Formula & Symmetry & Functional & Remark & Highest-frequency Γ mode without LO–TO splitting [cm⁻¹] \\
\hline
lithium radium hydride (LiRaH$_{3}$) & Pm-3m & ML-r2SCAN meta-GGA & without LO-TO splitting & 882 \\
SrPd(TiO$_{3}$)$_{2}$ & C2/c & ML-r2SCAN meta-GGA & without LO-TO splitting & 833 \\
Rb3GdF6 & C2/m & ML-r2SCAN meta-GGA & without LO-TO splitting & 423 \\
ordered Sr$_{0.5}$Ca$_{0.5}$O$_{2}$ & C2/m & ML-r2SCAN meta-GGA & without LO-TO splitting & 931 \\
AsTeI & R3m & ML-HSE06+D3 & without LO-TO splitting & 229 \\
Ba$_{4}$SiAs$_{4}$ & P-43n & ML-r²SCAN+rVV10 & without LO-TO splitting & 344 \\
Y6Pd2RuO18 & P-3 & ML-r2SCAN meta-GGA & without LO-TO splitting & 727 \\
AgCd$_{3}$PS$_{6}$ & Cc & ML-r2SCAN meta-GGA & without LO-TO splitting & 532 \\
Ca$_{3}$SeO$_{6}$ & R-3 & ML-r2SCAN meta-GGA & without LO-TO splitting & 720 \\
RaSrPb4WO11 & P1 & ML-r2SCAN meta-GGA & without LO-TO splitting & 757 \\
ordered Rb$_{0.8}$Na$_{0.2}$NbO$_{3}$ & Pm & ML-r²SCANh & without LO-TO splitting & 899 \\
Ni2ZnO4 & Fd-3m & ML-r2SCAN meta-GGA & without LO-TO splitting & 647 \\
Ag$_{2}$Ga$_{2}$GeS$_{6}$ & Cc & ML-r2SCAN meta-GGA & without LO-TO splitting & 411 \\
MgCd2Se2O & Cmc21 & ML-r2SCAN meta-GGA & without LO-TO splitting & 507 \\
C$_{16}$H$_{14}$IN$_{5}$ & P2$_{1}$ & ML-r2SCAN meta-GGA & without LO-TO splitting & 3224 \\
cesium bismuth oxide (Cs$_{4}$Bi$_{2}$O$_{5}$) & Cm & ML-r²SCAN+rVV10 & without LO-TO splitting & 635 \\
chromium nickel tin oxide (Cr$_{2}$Ni$_{4}$Sn$_{3}$O$_{12}$) & P1 & ML-r2SCAN meta-GGA & without LO-TO splitting & 675 \\
C$_{4}$O & Pm-3m & ML-r2SCAN meta-GGA & without LO-TO splitting & 1772 \\
sodium praseodymium oxide (NaPrO$_{2}$) & R-3m & ML-r2SCAN meta-GGA & without LO-TO splitting & 454 \\
beryllium strontium lithium arsenide (BeSrLi$_{2}$As$_{2}$) & P-3m1 & ML-r²SCAN+rVV10 & without LO-TO splitting & 564 \\
holmium palladium oxide (Ho$_{2}$PdO$_{4}$) & Cmce & ML-r2SCAN meta-GGA & without LO-TO splitting & 640 \\
In-Ir-Al compound InIrAl & P-43m & ML-r²SCAN+rVV10 & without LO-TO splitting & 294 \\
As$_{3}$O$_{5}$ & P2/c & ML-r²SCAN+U & without LO-TO splitting & 910 \\
K2NiF6 & P21/c & ML-PBEsol+U & without LO-TO splitting & 629 \\
Cd$_{2}$Si$_{3}$Se$_{7}$S & Cm & ML-r²SCAN+rVV10 & without LO-TO splitting & 532 \\
lithium beryllium nitride (LiBe$_{7}$N$_{5}$) & P6$_{3}$/mmc & ML-r²SCANh & without LO-TO splitting & 1083 \\
calcium ruthenium tungsten oxide (Ca$_{24}$Ru$_{5}$WO$_{36}$) & P-1 & ML-r²SCAN+rVV10 & without LO-TO splitting & 680 \\
strontium zinc molybdenum nitride (SrZn$_{2}$MoN$_{4}$) & I-42d & ML-r2SCAN meta-GGA & without LO-TO splitting & 868 \\
Cs$_{4}$PrDy$_{2}$BiS$_{8}$ & C2/m & ML-r2SCAN meta-GGA & without LO-TO splitting & 287 \\
silver molybdenum sulfide (Ag$_{2}$MoS$_{4}$) & I-42m & ML-r2SCAN meta-GGA & without LO-TO splitting & 438 \\
Rb$_{3}$In$_{4}$Cu$_{2}$Br$_{3}$Cl$_{6}$ & P-1 & ML-r²SCAN+rVV10 & without LO-TO splitting & 245 \\
TlAcMn2O6 & Imm2 & ML-r²SCAN+U & without LO-TO splitting & 575 \\